Values estimated by a neural network for possibly hypothetical materials:

A dilute Pd solute in Ca in P63/mmc was studied in ML-r²SCAN, where its enthalpy of dissolution of the solute from its elemental form equals -0.77 eV. Within ML-r²SCAN, titanium cobalt antimonide (TiCoSb) in F-43m, no. 216 is found to have a static εr of 29.1.